Machine-learning estimates, not calculations

{"compound": "m-hafnia", "system": "potassium–aluminum complex (K_i–Al_Hf)", "method": "ML-estimated HSE06", "binding energy (positive if they attract) (Al_Hf(-1) + K_i(+1) → Al_Hf–K_i(0)) [eV]": 1.06}
{"compound": "monoclinic zirconium dioxide", "space_group": "P2_1/c", "system": "zinc–barium complex (Zn_Zr–Ba_Zr)", "method": "ML-HSE06", "remark": "shallow levels aren't counted", "transition level above valence band (-2/-4) [eV]": 2.51}